Approximate values from a learned model for possibly hypothetical materials (not simulated directly)

| crystal | space group | case | functional | remark | result |
|---|---|---|---|---|---|
| cubic Ni3Zn | Pm-3m | (111) facet | ML-DFT (r2SCAN) | - | adsorption energy E_ads of N at the r2SCAN level -0.31 eV |
| orthorhombic Ca6In2Co3Si4Os3 | Pmma | - | ML-DFT (r2SCAN) | - | unscreened plasma frequency 2.22 eV |
| non-crystalline Al0.66Si0.29Ti0.05O1.477N0.128 | - | - | ML-hybrid DFT (HSE06) | a learned potential made the glass | estimated band gap including tail states 4.03 eV |
| O in the Cu matrix (T = 700 K) | - | - | ML-DFT (r2SCAN) | - | intergranular segregation free energy -0.82 eV |
| amorphous Sb32Te68 | - | - | an ML model of a learned potential | - | ρ 6.09 g/cc |
| Ba2Pa4SnGeSe16 | Imm2 | - | ML-r2SCAN+rVV10 | - | estimated bandgap 0.85 eV |
| LaBi15W8O48 | P1 | - | ML-hybrid DFT (HSE06) | - | estimated bandgap 3.51 eV |
| Ba3TeO6 | P21/c | (11-1) surface | ML-DFT (r2SCAN) | - | surface energy 0.86 J/m2 |
| amorphous Tl65Ge26Mg9 oxide | - | - | ML-r2SCAN+rVV10 | a learned potential made the glass | modulus of elasticity 36.2 GPa |
| rhombohedral Ni3Al4Ge | R3m | (11-20) facet | ML-DFT (r2SCAN) | - | surface energy 1.51 J/m2 |
| non-crystalline 73.4TiO2-21.5Ta2O5-5.1Lu2O3 (mol%) | - | - | ML-DFT (r2SCAN) | a learned potential made the glass | static dielectric constant ε0 24.1 |
| monoclinic GdTe2 (gadolinium ditelluride) | C2/m | at 300 K | ML-DFT (r2SCAN) | - | lattice thermal conductivity κl in the absence of isotopic disorder 2.61 W/m-K |
| non-crystalline Ge44Si16Te27S13 | - | - | an ML model of a learned potential | - | ρ 4.37 g/cc |
| orthorhombic ITa2O7Ga | Cmmm | - | ML-r2SCAN and HSE06 | - | static k value 40.1 |
| non-crystalline Ge60Te40 | - | - | ML-r2SCAN+rVV10 | a learned potential made the glass | modulus of elasticity 38.2 GPa |
| cubic SrN2O6(100)/titanium dioxide (112) (I41/amd) interface | - | - | ML-r2SCAN+rVV10 with HSE06 band edges | - | VBO (film relative to the substrate) -1.03 eV |